# ML estimates for materials that may not exist (not simulated directly)

compound; method; remark; electron barrier [eV]
Au3In/ZnS (110) Schottky junction; ML-r²SCAN with HSE06 band edges; this method failed a lab check; 1.68
CoSi/ZnS (110) Schottky junction; ML-r²SCAN with HSE06 band edges; this method failed a lab check; 1.55